A fitted model's guesses (not simulated directly):

Calculations on the YPd3/AlN(0001) interface with ML-r2SCAN with HSE06 band edges (remark: this method failed a lab check) yield an electron barrier of 2.8 eV.
With ML-r2SCAN with HSE06 band edges, we obtain for the ZrGe2/GaSb(001) interface (remark: this method failed a lab check) an electron barrier of 0.4 eV.
Calculations on the CaPb3/β-Ga2O3(001) interface with ML-r2SCAN with HSE06 band edges (remark: this method failed a lab check) yield an electron barrier of 0.2 eV.
Calculations on the Pd5B2/4H-SiC(000-1) interface with ML-r2SCAN with HSE06 band edges (remark: this method failed a lab check) yield an electron barrier of 1.2 eV.
With ML-r2SCAN with HSE06 band edges, we obtain for PdSb2 on Ga2AsSb(110) (remark: this method failed a lab check) an electron barrier of 0.3 eV.
Calculations on Ir2P on InAlAs2(001) with ML-r2SCAN with HSE06 band edges (remark: this method failed a lab check) yield an electron barrier of 0.6 eV.
With ML-r2SCAN with HSE06 band edges, we obtain for Pt2Sn3 on 3C-SiC(001) (remark: this method failed a lab check) an electron barrier of 0.7 eV.
Calculations on the ErSb/Si(110) interface, with segregated Zn with ML-r2SCAN with HSE06 band edges (remark: this method failed a lab check; 4f levels left out) yield an electron barrier of 0.5 eV.
With ML-r2SCAN with HSE06 band edges, we obtain for the Nb3Ga/GaN(000-1) interface (remark: this method failed a lab check) an electron barrier of 0.8 eV.
With ML-r2SCAN with HSE06 band edges, we obtain for Y3Au2 on Ge(111) (remark: this method failed a lab check) an electron barrier of 0.4 eV.
With ML-r2SCAN with HSE06 band edges, we obtain for the Ti4P3/SiGe(001) interface (remark: this method failed a lab check) an electron barrier of 0.6 eV.
With ML-r2SCAN with HSE06 band edges, we obtain for the Ti3AlC2/Si(110) interface, with segregated As (remark: this method failed a lab check) an electron barrier of 0.3 eV.
With ML-r2SCAN with HSE06 band edges, we obtain for the ScAl3/3C-SiC(110) interface (remark: this method failed a lab check) an electron barrier of 0.6 eV.
With ML-r2SCAN with HSE06 band edges, we obtain for the GdB6/Si(110) interface (remark: this method failed a lab check; 4f levels left out) an electron barrier of 0.4 eV.
With ML-r2SCAN with HSE06 band edges, we obtain for the PdBi2/InAs(001) interface (remark: this method failed a lab check) an electron barrier of -0.3 eV.
With ML-r2SCAN with HSE06 band edges, we obtain for the YAs/AlGaN2(0001) interface (remark: this method failed a lab check) an electron barrier of 1.4 eV.